Compound; Symmetry; Method; Remark; R2SCAN gap with the coupling [eV]
monoclinic PdSb2Cl8; C2/m; ML-r²SCAN+SOC; -; 1.48
orthorhombic Bi2H15C14S5N9; Pmmn; ML-r²SCAN+SOC; -; 2.32
tetragonal V4Sc2Y4O19; P-42m; ML-r²SCAN+SOC; -; 2.91
orthorhombic MgRbH3; Pmmn; ML-r²SCAN+SOC; -; 3.56
orthorhombic Er3O2F5; Pnma; ML-r²SCAN+SOC; 4f levels left out; 6.37
Ba2Na2CuH8Pd; C2; ML-r²SCAN+SOC; -; 1.15
orthorhombic SnP4O12; Pbcn; ML-r²SCAN+SOC; -; 4.51
cubic CuSeSF3; I4_132; ML-r²SCAN+SOC; -; 1.84
monoclinic SnSrSe2; Cm; ML-r²SCAN+SOC; -; 0.40
KTaV2O8; P-3m1; ML-r²SCAN+SOC; -; 3.06
monoclinic SnCs2Sb2Te9; P2_1; ML-r²SCAN+SOC; -; 0.66
trigonal Ti2Cd2K2O7; P-31m; ML-r²SCAN+SOC; -; 3.36
Be8SiSn3S12O4; Pmm2; ML-r²SCAN+SOC; -; 1.68
monoclinic VMgZnO4F; C2/c; ML-r²SCAN+SOC; -; 3.75
TiMgO3; I4/m; ML-r²SCAN+SOC; -; 3.75
monoclinic AgH2C2Br8Cl5; Cc; ML-r²SCAN+SOC; -; 1.92
Ca2ZnAsP; P21/m; ML-r²SCAN+SOC; -; 0.90
rhombohedral Ga3NaLi2F12; R-3m; ML-r²SCAN+SOC; -; 6.56
triclinic RbMgSO4F; P-1; ML-r²SCAN+SOC; -; 6.59
NaLi5Cl6; C2/m; ML-r²SCAN+SOC; -; 6.83
LiInThCl6; P-31c; ML-r²SCAN+SOC; -; 3.39
orthorhombic BiGaMg2Se5; Cmc2_1; ML-r²SCAN+SOC; -; 1.34
trigonal C17H19FeO2; P-3m1; ML-r²SCAN+SOC; -; 1.73
monoclinic PSb3Te6; Cm; ML-r²SCAN+SOC; -; 0.14